* InSn4As7 in C2/m: ML-r2SCAN+rVV10 lowest volume plasmon energy E$_p$ 15.8 eV
* Ti3Zn2SnHgAs in P2/m: ML-DFT-r2SCAN lowest volume plasmon energy E$_p$ 15.1 eV
* K4Nd3YSb4Se2 in P21/c: ML-r2SCAN+rVV10 lowest volume plasmon energy E$_p$ 10.6 eV
* Ba$_2$Sr$_{11}$In$_{25}$Ir$_3$Pd$_3$ in No. 44: ML-DFT-r2SCAN lowest volume plasmon energy E$_p$ 11.0 eV
* Y$_2$Mn$_3$Cu$_{21}$Ag$_2$ in No. 194: ML-DFT-r2SCAN lowest volume plasmon energy E$_p$ 9.8 eV
* VZn$_4$InBi$_4$ in No. 66: ML-r2SCAN+rVV10 lowest volume plasmon energy E$_p$ 13.4 eV
* La$_2$CrGa$_2$ in No. 12: ML-DFT-r2SCAN lowest volume plasmon energy E$_p$ 12.8 eV
* YZr2As3 in Immm: ML-DFT-r2SCAN lowest volume plasmon energy E$_p$ 17.7 eV
* BaZn$_4$In$_3$ in No. 123: ML-DFT-r2SCAN lowest volume plasmon energy E$_p$ 10.8 eV
* MgCoAs in R-3m: ML-DFT-r2SCAN lowest volume plasmon energy E$_p$ 18.2 eV
* Sr3Hf2ZrRh6 in Fm-3m: ML-DFT-r2SCAN lowest volume plasmon energy E$_p$ 11.2 eV
* MgPdPt$_4$Sb in No. 123: ML-DFT-r2SCAN lowest volume plasmon energy E$_p$ 19.2 eV